Surrogate-model predictions

β-Si3N4, vacant Si site next to substitutional I on the N site by ML-estimated HSE06 (remark: shallow levels aren't counted) => charge transition level (+2/+1) below the conduction band minimum 5.43 eV
h-BN, Mn in place of one B atom beside Mg on the B site by ML-HSE06 (remark: shallow levels aren't counted) => +1/0 thermodynamic level below the CBM 3.97 eV
4H-SiC, Sr on C's site next to interstitial N by ML-estimated HSE06 (remark: shallow levels aren't counted) => depth of the 0/-1 level below the CBM 1.18 eV
CaF2 in Fm-3m, vacancy on the calcium site beside substitutional titanium on the calcium sublattice by surrogate HSE06 (remark: shallow levels aren't counted) => +1/0 level below the conduction band minimum 8.26 eV
silicon, O in place of one Si atom next to Zn replacing a Si atom by surrogate HSE06 (remark: shallow levels aren't counted) => 0/-1 level below the conduction band minimum 0.05 eV
fluorite CeO2, complex of a Re atom occupying a Ce site and a Na_i interstitial by estimated HSE06 (remark: shallow levels aren't counted) => energy of the 0/-1 transition below the conduction band bottom 0.39 eV
wurtzite GaN in P63mc, nearest-neighbour configuration of an extra N atom between lattice sites and Be on the Ga sublattice by ML-estimated HSE06 (remark: shallow levels aren't counted) => 0/-1 level below the conduction band minimum 0.55 eV
C in Fd-3m, Be_C-F_i complex by estimated HSE06 (remark: shallow levels aren't counted) => transition level below conduction band (0/-1) 4.37 eV
sapphire (aluminum(III) oxide), vanadium interstitial defect adjacent to a Ti-on-Al substitution by ML-predicted DFT-HSE06 (remark: shallow levels aren't counted) => transition level (4+/3+) below Ec 6.33 eV
wurtzite AlN in P63mc, Mn_Al-Zn_Al complex by estimated HSE06 (remark: shallow levels aren't counted) => transition level below conduction band (-1/-2) 2.59 eV
hafnon, HfSiO4, complex of a Na_Si substitution and Ti in place of one Hf atom by ML-HSE06 (remark: shallow levels aren't counted) => CBM-referenced depth of ε(0/-1) 5.7 eV
zinc-blende GaP, complex of the Ga vacancy and an extra, interstitial Na atom by ML-predicted HSE06 (remark: shallow levels aren't counted) => depth of the -1/-2 level below the CBM 1.78 eV
α-quartz SiO2, Ca_Si-P_Si pair by ML-estimated HSE06 (remark: shallow levels aren't counted) => -1/-3 thermodynamic level below the CBM 0.32 eV
rhombohedral LaAlO3, first-neighbour pair formed by substitutional Y on the Al site and the O-on-La substitution by ML-predicted HSE06 (remark: shallow levels aren't counted) => energy of the -4/-5 transition below the conduction band bottom 0.6 eV
HfZrO4 in Pc, H interstitial beside B replacing a Zr atom, an ordered alloy by estimated HSE06 (remark: shallow levels aren't counted) => ε(0/-2) measured down from the conduction band edge 1.38 eV
cubic BAs in F-43m, Cl on As's site next to O on As's site by ML-HSE06 (remark: shallow levels aren't counted) => depth of the +2/+1 level below the CBM 1.73 eV
hexagonal La2O3, first-neighbour pair formed by Zn at a site normally held by La and a single Na atom replacing La by ML-HSE06 (remark: shallow levels aren't counted) => energy of the -3/-5 transition below the conduction band bottom 0.24 eV
InGaZnO4 in P2/m, B at a Zn site beside substitutional As on the O sublattice, an ordered alloy by ML-estimated HSE06 (remark: shallow levels aren't counted) => distance of the +2/+1 level below the conduction band 1.46 eV
wurtzite ZnO, nearest-neighbor pair of Mg at a Zn site and C substituting for O by ML-HSE06 (remark: shallow levels aren't counted) => +4/+2 level below the conduction band minimum 2.07 eV
rutile TiO2 in P42/mnm, complex of silver replacing a titanium atom and an extra, interstitial carbon atom by surrogate HSE06 (remark: shallow levels aren't counted) => E_C − ε(-3/-4) 0.15 eV
zinc-blende InP in F-43m, Ga_P-N_P complex by estimated HSE06 (remark: shallow levels aren't counted) => +2/+1 thermodynamic level below the CBM 1.26 eV
rutile SnO2, Ga_Sn-S_O complex by ML-predicted HSE06 (remark: shallow levels aren't counted) => transition level below conduction band (+1/-1) 0.99 eV
beta-Ga2O3, As replacing a Ga atom paired with Re substituting for Ga by ML-estimated HSE06 (remark: shallow levels aren't counted) => +3/+2 level below the conduction band minimum 1.92 eV
sphalerite ZnTe, Zn vacancy and Ca substituting for Zn on neighbouring sites by ML-HSE06 (remark: shallow levels aren't counted) => charge transition level (-1/-2) below the conduction band minimum 1.7 eV